# Machine-learning estimates for known or invented materials (not calculations)

Within ML-r²SCAN+rVV10 shifted to the HSE06 gap, Sn3TeSe2 (Cmc2_1, orthorhombic) is found to have a n(589 nm) of 5.29.

Within ML-r²SCAN shifted to the HSE06 gap, K2Ca(SO4)2 (R-3m, rhombohedral) is found to have a n(589 nm) of 1.60.

LiGaGeSiN4 (C2/c, monoclinic) was studied in ML-r²SCAN shifted to the HSE06 gap, where its n(589 nm) equals 2.12.

Within ML-r²SCAN+U+rVV10 shifted to the HSE06 gap, BaSrMn2O5 (C2, monoclinic) is found to have a n(589 nm) of 2.26.

NaHfOBr3 (Pmc21) was studied in ML-r²SCAN shifted to the HSE06 gap + spin-orbit coupling, where its n(589 nm) equals 1.94.

Within ML-r²SCAN shifted to the HSE06 gap, Na3Ba2AsO6 (I-4, tetragonal) is found to have a n(589 nm) of 1.81.

Within ML-r²SCAN shifted to the HSE06 gap, RuSbF6 (R-3) is found to have a n(589 nm) of 1.88.

Within ML-r²SCAN+U shifted to the HSE06 gap, KPrCl4 (C2/c, monoclinic) is found to have a n(589 nm) of 1.78.

Within ML-r²SCAN+rVV10 shifted to the HSE06 gap, NaMg2AlS4 (Pmn2_1, orthorhombic) is found to have a n(589 nm) of 2.02.

Within ML-r²SCAN+rVV10 shifted to the HSE06 gap, Sr2MgAs2 (Cmc2_1, orthorhombic) is found to have a n(589 nm) of 3.22.

LiCa4AlAs4 (P2_1, monoclinic) was studied in ML-r²SCAN+rVV10 shifted to the HSE06 gap, where its n(589 nm) equals 3.27.

HgC4N2H4Cl2 (Imma, orthorhombic) was studied in ML-r²SCAN+rVV10 shifted to the HSE06 gap, where its n(589 nm) equals 1.91.

Within ML-r²SCAN+U shifted to the HSE06 gap, Mn2ZrSnO6 (R3, rhombohedral) is found to have a n(589 nm) of 2.05.

Pb2YAlS5 (Cmc2_1, orthorhombic) was studied in ML-r²SCAN shifted to the HSE06 gap, where its n(589 nm) equals 2.85.

SiCF8 (P-43m, cubic) was studied in ML-r²SCAN shifted to the HSE06 gap, where its n(589 nm) equals 1.320.

Within ML-r²SCAN shifted to the HSE06 gap, ScSb3(PO4)6 (R3, rhombohedral) is found to have a n(589 nm) of 1.66.